ML estimates for real and hypothetical materials (not calculations)

Task: estimate the ML-r2SCAN with hybrid band edges result for the Si/a-AlO1.29N0.14 interface (remark: a learned potential made the glass; this method failed a lab check).
Answer: conduction band offset (CBO, Al1O1.29N0.14 relative to Si) 1.4 eV

Task: estimate the ML-r2SCAN with hybrid band edges result for the Ge/a-La0.9Al0.1O1.5 interface (remark: a learned potential made the glass; this method failed a lab check).
Answer: conduction band offset (CBO, La0.9Al0.1O1.5 relative to Ge) 2.9 eV

Task: estimate the ML-r2SCAN+U result for Al3FeSb4P2Pt3O26 (P-31c).
Answer: compression modulus 205 GPa

Q: What does ML-r2SCAN give for Li5Sr2Mg2O2F9 (P4mm)?
A: The formation energy per atom is -3.4 eV atom⁻¹.

Task: estimate the ML-r2SCAN+rVV10 and HSE06 result for C2H7LaO8S (P-1).
Answer: ε(0) 6.3

Task: estimate the ML-r2SCAN result for Gd7TmGa8O24 (Cm).
Answer: average electron effective mass 0.5 mₑ

Task: estimate the ML-HSE06 result for AcTaO4 (C2/c).
Answer: predicted Eg 5.8 eV

Task: estimate the ML-r2SCAN+U+rVV10 result for NaMo3NCl14 (I41/amd).
Answer: average electron effective mass 13 mₑ